Estimates for ideal, clean interfaces

We ran ML-predicted r²SCAN+rVV10 on CoPt(001) [P4/mmm]/NiBr2(0001) [R-3m] (remark: this method failed a lab check: work of separation) and found that its work of separation (WoS) is 0.45 J m-2. When Rh(100) [Fm-3m]/ScAs(100) [Fm-3m] is calculated with ML-predicted r²SCAN+rVV10, the work of separation (WoS) is 3.83 J m-2. We ran ML-predicted r²SCAN+rVV10 on HfSe3(001) [P2_1/m]/BaF2(111) [Fm-3m] and found that its work of separation (WoS) is 0.28 J m-2. When P63/mmc Ti2AlN(0001) on P63/mmc Tm(10-10) is calculated with ML-predicted r²SCAN+rVV10, the work of separation (WoS) is 3.17 J m-2. We ran ML-predicted r²SCAN+rVV10 on CuS2(100) [Pa-3]/NaI(100) [Fm-3m] (remark: this method failed a lab check: work of separation) and found that its work of separation (WoS) is 0.22 J m-2. When AuSn4(010) [Ccce]/CoPt(001) [P4/mmm] is calculated with ML-predicted r²SCAN+rVV10, the work of separation (WoS) is 3.06 J m-2. When Ag(111) [Fm-3m]/HfSiS(001) [P4/nmm] is calculated with ML-predicted r²SCAN+rVV10, the work of separation (WoS) is 0.83 J m-2. We ran ML-predicted r²SCAN+rVV10 on Bi4Se3(0001) [R-3m]/Ir4Si5(10-1) [P2_1/m] and found that its work of separation (WoS) is 1.08 J m-2. When NdHg(100) [Pm-3m]/ZrO2(100) [P4_2/nmc] is calculated with ML-predicted r²SCAN+rVV10 (remark: this method failed a lab check: work of separation), the work of separation (WoS) is 1.67 J m-2. We ran ML-predicted r²SCAN+rVV10 on a CoAl(110)/orthorhombic perovskite-type CaTiO3(100) stack (remark: this method failed a lab check: a work of adhesion's change between two substrates) and found that its interfacial cleavage energy is 1.07 J m-2. We ran ML-predicted r²SCAN+rVV10 on YSi2(101) [I4_1/amd]/HfH2(112) [I4/mmm] and found that its work of separation (WoS) is 2.03 J m-2. We ran ML-predicted r²SCAN+rVV10 on Fm-3m Ca(100) on Pa-3 PtP2(100) (remark: this method failed a lab check: work of separation) and found that its work of separation (WoS) is 2.63 J m-2. When R-3c Al2O3(0001) on P-421m BaTe3(101) is calculated with ML-predicted r²SCAN+rVV10, the work of separation (WoS) is 1.08 J m-2. When Pm-3m LuMg(100) on Pa-3 RuSe2(100) is calculated with ML-predicted r²SCAN+rVV10 (remark: this method failed a lab check: work of separation), the work of separation (WoS) is 3.43 J m-2. When FeNi3(111) [Pm-3m]/CrSBr(001) [Pmmn] is calculated with ML-predicted r²SCAN+rVV10 (remark: this method failed a lab check: work of separation), the work of separation (WoS) is 0.33 J m-2. When Pbcn FeAl3Si2(001) on Cmcm HfGe2(010) is calculated with ML-predicted r²SCAN+rVV10, the work of separation (WoS) is 2.64 J m-2. We ran ML-predicted r²SCAN+rVV10 on As2S3(010) [P2_1/c]/Ca3SnO(110) [Pm-3m] and found that its work of separation (WoS) is 1.34 J m-2. When BaNb4O6(100) [P4/mmm]/Sn(101) [I4_1/amd] is calculated with ML-predicted r²SCAN+rVV10, the work of separation (WoS) is 1.59 J m-2. We ran ML-predicted r²SCAN+rVV10 on TiW(111) [Fd-3m] [bcc (111)]/SrMg2As2(0001) [P-3m1] (remark: this method failed a lab check: work of separation) and found that its work of separation (WoS) is 2.75 J m-2. When Cu(100) [Fm-3m]/HfSi(210) [Pnma] is calculated with ML-predicted r²SCAN+rVV10, the work of separation (WoS) is 3.1 J m-2. When Mo2GaC(0001) [P6_3/mmc]/BP(111)B [F-43m] is calculated with ML-predicted r²SCAN+rVV10 (remark: this method failed a lab check: work of separation), the work of separation (WoS) is 3.5 J m-2. We ran ML-predicted r²SCAN+rVV10 on Co2MnGe(111) [Fm-3m]/Ba3In2O6(001) [I4/mmm] (remark: this method failed a lab check: work of separation) and found that its work of separation (WoS) is 1.5 J m-2. We ran ML-predicted r²SCAN+rVV10 on an Al(001)/Ca-terminated orthorhombic perovskite-type CaTiO3(010) stack (remark: this method failed a lab check: a work of adhesion's change between two substrates) and found that its interfacial cleavage energy is 1.07 J m-2. When NdCd(111) [Pm-3m]/MnGa(001) [P4/mmm] is calculated with ML-predicted r²SCAN+rVV10, the work of separation (WoS) is 2.62 J m-2. We ran ML-predicted r²SCAN+rVV10 on P4/mcc TaTe4(100) on I4/mmm Pt2Si(101) and found that its work of separation (WoS) is 1.14 J m-2. When Ti5Te4(100) [I4/m]/GaPO4(10-10) [P3_121] is calculated with ML-predicted r²SCAN+rVV10 (remark: this method failed a lab check: work of separation), the work of separation (WoS) is 0.64 J m-2. When SrMnO3(100) [Pm-3m]/SiS2(010) [Ibam] is calculated with ML-predicted r²SCAN+rVV10, the work of separation (WoS) is 0.55 J m-2. When ThNiSn(110) [F-43m]/CuInS2(110) [I-42d] is calculated with ML-predicted r²SCAN+rVV10, the work of separation (WoS) is 1.65 J m-2. We ran ML-predicted r²SCAN+rVV10 on V2C(010) [Pbcn]/Si2CN4(100) [Aea2] (remark: this method failed a lab check: work of separation) and found that its work of separation (WoS) is 2.59 J m-2. We ran ML-predicted r²SCAN+rVV10 on IrO2(110) [P4_2/mnm]/BeO2H2(001) [P2_12_12_1] (remark: this method failed a lab check: work of separation) and found that its work of separation (WoS) is 1.28 J m-2. We ran ML-predicted r²SCAN+rVV10 on Pd2B(010) [Pnnm]/Ho(10-11) [P6_3/mmc] and found that its work of separation (WoS) is 3.85 J m-2. When Pm-3m BaSnO3(100) on Fdd2 Sr3As4(110) is calculated with ML-predicted r²SCAN+rVV10, the work of separation (WoS) is 1.59 J m-2.